Machine-learning estimates, not calculations

surrogate HSE06 predicts that an iron-for-hafnium substitution paired with chromium at an interstitial site (Fe_Hf–Crᵢ) in hafnia (space group Pca2₁) has a binding energy (energy released on pairing) for Fe_Hf⁻² + Crᵢ⁻¹ -> (Fe_Hf–Crᵢ)⁻³ of 0.32 eV.
ML-predicted HSE06 gives Cl on C's site next to a vacancy of C in C (space group Fd-3m) (remark: shallow levels aren't counted) an ε(0/-1) − E_v of 3.4 eV.
ML-predicted HSE06 predicts that an aluminum-for-yttrium substitution paired with a gallium-for-yttrium substitution (Al_Y–Ga_Y) in cubic yttria (remark: shallow levels aren't counted) has an ε(-2/-3) − E_v of 5.66 eV.
ML-predicted HSE06 gives an iron-for-zirconium substitution paired with a lanthanum-for-zirconium substitution (Fe_Zr–La_Zr) in ordered Hf₀.₅Zr₀.₅O₂ (space group Pc) (an ordered alloy) (remark: shallow levels aren't counted) an ε(+2/+1) − E_v of 0.41 eV.
surrogate r2SCAN gives Lu migration by the interstitial mechanism in GaAs (space group F-43m) (zinc-blende, charge +1) a migration barrier of 1.48 eV.
surrogate r2SCAN predicts that Ti migration by the vacancy mechanism in ZnSe (space group F-43m) (zinc-blende, on Zn's site, paired with a vacancy of Zn, charge -1) has a migration barrier of 1.56 eV.
ML-estimated HSE06 predicts that an aluminum-for-zinc substitution paired with a zinc self-interstitial (Al_Zn–Znᵢ) in wurtzite zinc(II) oxide (space group P6₃mc) has a binding energy (energy released on pairing) for Al_Zn⁺¹ + Znᵢ⁺² + 2 e⁻ -> (Al_Zn–Znᵢ)⁺¹ of -0.68 eV.
surrogate HSE06 gives an aluminum-for-gallium substitution paired with a silicon-for-oxygen substitution (Al_Ga–Si_O) in beta-gallium(III) oxide (space group C2/m) (remark: shallow levels aren't counted) an ε(+4/+2) − E_v of 2.23 eV.
ML-HSE06 gives tellurium at a substitutional site paired with iron at an interstitial site (Te_Si–Feᵢ) in diamond cubic silicon (space group Fd3̄m) (remark: shallow levels aren't counted) an ε(+1/0) − E_v of 0.89 eV.
estimated HSE06 gives O on Sn's site next to Si on Sn's site in rutile SnO2 (space group P42/mnm) (remark: shallow levels aren't counted) an ε(+1/0) − E_v of 1.34 eV.
ML-predicted HSE06 predicts that a gallium-for-hafnium substitution paired with a phosphorus-for-oxygen substitution (Ga_Hf–P_O) in hafnium orthosilicate (space group I4₁/amd) has a binding energy (energy released on pairing) for Ga_Hf⁻³ + P_O⁻¹ -> (Ga_Hf–P_O)⁻⁴ of -0.36 eV.
ML-predicted HSE06 predicts that an iron-for-molybdenum substitution paired with a silicon-for-molybdenum substitution (Fe_Mo–Si_Mo) in molybdenite (molybdenum disulphide) (space group P6₃/mmc) has a binding energy (energy released on pairing) for E_F = E_v + E_g/2 of -0.02 eV.